All values below are estimates from a machine-learned model of what the named method would give, not calculations or measurements. Some random noise has been added.

The surrogate HSE06 result for the neutral-pair binding energy (positive when the pair is more stable than its separate neutral parts) of the Cd-on-Si substitution paired with Ru on the Si sublattice at nearest-neighbour distance in silicon is 0.3 eV.
For a system consisting of the H_Te substitutional defect and the Sb-on-Te substitution side by side in zinc-blende ZnTe, the surrogate HSE06 neutral-pair binding energy is 0.79 eV.
Estimated interstitial detachment energy (cost of moving the added interstitial far from the cluster, all species neutral) for interstitial C attached to a vacancy decorated with three Al on adjacent substitutional sites in germanium (surrogate HSE06): 5.48 eV.
Evaluating the defect-pair binding energy (all species neutral, positive for attraction) for one Cr atom in place of a host Ge atom as a nearest neighbour of one Li atom in place of a host Ge atom in Ge with surrogate HSE06 gives 1.1 eV.
For Si (Fd-3m) containing a single Y atom replacing Si and the Mg-on-Si substitution as nearest neighbours, surrogate HSE06 gives the neutral binding energy (referenced to the two isolated neutral defects, positive if pairing is favoured) as 2.63 eV.
The surrogate r2SCAN prediction for the minimum segregation energy (interface minus semiconductor interior, at the most favourable site) of the Sn_Ge substitutional defect sitting between the GdSi2 film and the Ge(111) surface (remark: an idealized interface) is about -0.39 eV.
Surrogate HSE06 predicts the binding energy (neutral pair relative to its separate neutral parts, positive if bound) for one Zn atom in an interstitial position paired with the W_i defect at nearest-neighbour distance in rutile GeO2 to be -0.4 eV.
The surrogate r2SCAN number for the relaxed work of separation of a film of Ta(110) on HfC(001) (rock salt structure) with 1.3e15 Mg atoms per square centimetre at the interface (remark: not checked against measurements) is 1.6 J/m².
For As on the O sublattice and an extra Ta atom between lattice sites side by side in Cu2O (remark: all defects neutral), the pair binding energy expected from surrogate HSE06 is 1.2 eV.
